Mg4GeSi [R-3m], interstitial Li by ML-r2SCAN with HSE06 band edges (remark: further charges may be stable) → transition level above valence band (+1/0) 0.58 eV
a-Ge39Sb11Si50 by ML-r2SCAN with HSE06's shift (remark: a learned potential made the glass; this method failed a lab check) → estimated Tauc gap 0.76 eV
W, isolated Ti solute atom by ML-r2SCAN meta-GGA → heat of solution from its element -0.75 eV
cubic yttrium indium aluminum phosphide (YIn7Al24P32) [P-43m, no. 215], vanadium incorporated on the Y sublattice by ML-DD-RSH-CAM (remark: further charges may be stable) → transition level above valence band (+1/0) 0.01 eV
amorphous Si73Ta27 oxynitride with 8% N by ML-r2SCAN meta-GGA (remark: a learned potential made the glass) → estimated gap with tail states 3.10 eV
Sn4FeAl5 [P4/mmm] by ML-r2SCAN meta-GGA → formation energy 0.16 eV per atom
Rh(100)/1L PtSe2 junction by ML-r2SCAN+rVV10 → unrelaxed work of separation 1.95 J/m²
amorphous La54Si46 oxide by ML-r2SCAN meta-GGA (remark: a learned potential made the glass) → estimated gap with tail states 4.50 eV
SrSi on a GaN(0001) substrate by ML-r2SCAN meta-GGA → interface energy 1.01 J/m²
R-3 CrCl3(0001) on C2/m TaTe2(20-1) by ML-r2SCAN+rVV10 (remark: this method failed a lab check) → work of separation 0.24 J/m²
PtSi on 6H-SiC(000-1) by ML-r2SCAN meta-GGA → interface energy 1.33 J/m²
Sn(100)/Bi2O3(010) by ML-r2SCAN+rVV10 (remark: this method failed a lab check) → work of separation 0.45 J/m²
Ag3Sn(001)/Fe2O3(01-12) Schottky contact by ML-r2SCAN+rVV10 with HSE06 band edges (remark: this method failed a lab check) → electron barrier 1.14 eV
a-Te0.4Ca0.31Zr0.29OxNy (N/(N+O) = 0.23) by ML-r2SCAN with HSE06's shift (remark: a learned potential made the glass; this method failed a lab check) → estimated Tauc gap 3.24 eV
hexagonal calcium strontium phosphide (Ca2Sr3P7) [P-62m, no. 189], (11-21) facet by ML-r2SCAN meta-GGA → surface energy 0.71 J/m²
orthorhombic ruthenium chromium oxide (Ru2Cr2O7) [P212121, no. 19], evaluated at temperature T = 300 K by ML-r2SCAN+U → isotopically pure lattice thermal conductivity 16.0 W/(m K)
triclinic ordered Mg0.5Cd0.5S [P-1, no. 2] by ML-r2SCAN meta-GGA → electronic permittivity by r2SCAN 4.59
Sr7Li6Be2O12 [C2] by ML-r2SCAN meta-GGA (remark: without LO-TO splitting) → highest zone-center phonon frequency 878 cm⁻¹
monoclinic manganese selenide (Mn3Se4) [C2/m, no. 12] by ML-r2SCAN meta-GGA → plasma frequency 2.43 eV
SrAl2F8 [C2/m] by ML-r2SCAN meta-GGA → hole mass 6.6 m_e
orthorhombic bismuth copper oxide (BiCuO3) [Pnma, no. 62] by ML-HSE06 with spin-orbit coupling → estimated band gap 1.64 eV
interface of InAs0.9375Sb0.0625 with In0.25Ga0.75Sb, (110) orientation, at the in-plane lattice constant of InP by ML-HSE06 + SOC (remark: this method failed a lab check) → electron barrier from the first layer into the second 0.66 eV
CaBe(CO3)2 [P-421m], Li on Ca's site by ML-HSE06 hybrid DFT (remark: further charges may be stable) → transition level above valence band (0/-1) 0.87 eV
BaRh4As2 [P42/mnm], (111) surface by ML-r2SCAN meta-GGA → surface energy 1.06 J/m²